A fitted model's guesses for known or invented materials (not simulated directly):

crystal; symmetry; method; minimum Drude plasma frequency over polarization directions [eV]
Au₉Sc₅Si₇; Pmma; ML-r²SCAN; 1.62
Mn5AgAs2; I4/mcm; ML-r2SCAN+rVV10; 1.91
Rh4MnCo; P4/mmm; ML-r²SCAN; 3.67
SrGaNi₂Ge₅Au; I4/mmm; ML-r²SCAN; 3.13
ordered Ti₀.₅Zr₀.₅Ag₃; Pmm2; ML-r²SCAN; 2.81
Pd₃Co₂Fe; Cmmm; ML-r²SCAN; 5.93
In4Co2CuZn; R-3m; ML-r²SCAN; 4.04
Ba2Au2In; P4/mbm; ML-r²SCAN; 3.36
AlSc₄TeSe₂; P2/m; ML-r2SCAN+rVV10; 2.85
InGa₂Ni₅; I4/mmm; ML-r²SCAN; 4.49
GaNbRh₂; P4/mmm; ML-r²SCAN; 5.91
Zn₂Au₂LaBa; P-3m1; ML-r²SCAN; 2.78